(11-1) monoclinic Rb2TiO3 surface (space group C2/c), from the bulk band edges by ML-r²SCAN -> ionization energy 4.38 eV
CaS3 (space group P-421m), (101) surface, from the bulk band edges by ML-HSE06 -> ionization energy 5.55 eV
(100) orthorhombic Sc2GeO5 surface (space group Cmcm), from the bulk band edges by ML-r²SCAN -> ionization energy 6.52 eV
LaAcO2Te (space group P-1), (10-1) surface, from the bulk band edges by ML-r²SCAN -> ionization energy 4.26 eV
(120) orthorhombic K2Zn2PdO4 surface (space group Pbam), from the bulk band edges by ML-r²SCAN -> ionization energy 4.02 eV
(10-11) hexagonal Ca6AlP5 surface (space group P6_3/mcm), from the bulk band edges by ML-HSE06 -> ionization energy 3.49 eV
(11-20) trigonal Ba11U2Sb6S18O6 surface (space group P3m1), from the bulk band edges by ML-r²SCAN -> ionization energy 3.45 eV
DySb(PO4)2 (space group P21/m), (010) surface, from the bulk band edges by ML-HSE06 (remark: 4f levels left out) -> ionization energy 8.25 eV
(130) orthorhombic K2PdAs2S5 surface (space group Cmcm), from the bulk band edges by ML-HSE06 -> ionization energy 5.33 eV
K2CsMnO4 (space group Fddd), (111) surface, from the bulk band edges by ML-r2SCAN+U -> ionization energy 3.32 eV
(110) triclinic C14H16O5 surface (space group P-1), from the bulk band edges by ML-HSE06 -> ionization energy 6.19 eV
(100) cubic RhPTe surface (space group P2_13), from the bulk band edges by ML-r²SCAN -> ionization energy 5.22 eV